Calculated results with some random noise added

Formula, System, Functional, "Binding energy of the complex (neutral defects, positive if bound) [eV]"
w-aluminum nitride, O_N-O_N associate, approximate HSE, 1.61